Machine-learning estimates, not calculations

{"formula": "Td-TaIrTe4(001) on top of face-centered cubic nickel(111)", "xc": "ML-r2SCAN+rVV10", "work of interfacial separation [J/m²]": 1.63}
{"formula": "I4/mmm Tb2O2Te(103) on Cmcm DyCl3(010)", "xc": "ML-r2SCAN+rVV10", "work of interfacial separation [J/m²]": 0.82}
{"formula": "rhombohedral ScAlCO(01-12) on top of zircon-type yttrium orthovanadate (110)", "xc": "ML-r2SCAN+rVV10", "work of interfacial separation [J/m²]": 0.93}
{"formula": "tetragonal Hf3Ge(100) on top of cubic potassium bromide (100)", "xc": "ML-r2SCAN+rVV10", "remark": "this method failed a lab check: work of separation", "work of interfacial separation [J/m²]": 0.67}
{"formula": "orthorhombic CaAg(001) on top of cubic lanthanum(100)", "xc": "ML-r2SCAN+rVV10", "work of interfacial separation [J/m²]": 1.56}
{"formula": "hexagonal Pt2Si3(0001) on top of rutile iridium oxide (101)", "xc": "ML-r2SCAN+rVV10", "work of interfacial separation [J/m²]": 3.14}
{"formula": "Pnma MoGe2(001) on Fd-3m LaMg2(110)", "xc": "ML-r2SCAN+rVV10", "work of interfacial separation [J/m²]": 2.8}
{"formula": "B2 HoRh(110) on top of cubic zinc sulfide (110)", "xc": "ML-r2SCAN+rVV10", "remark": "this method failed a lab check: work of separation", "work of interfacial separation [J/m²]": 1.7}